crystal; theory; remark; electron barrier [eV]
Lu₂O₃ on monolayer MoS₂; ML-r2SCAN with hybrid band edges; "a learned potential made the glass; this method failed a lab check"; 3.18